Estimates from a network trained on simulations for materials that may not exist (not simulated directly):

ML-r2SCAN with HSE06 band edges run on V5Si3 on 4H-SiC(000-1) (remark: this method failed a lab check) finished: Schottky barrier height for electrons = 1.50 eV
ML-r2SCAN with HSE06 band edges run on YGe/ZnO(000-1) (remark: this method failed a lab check) finished: Schottky barrier height for electrons = 0.02 eV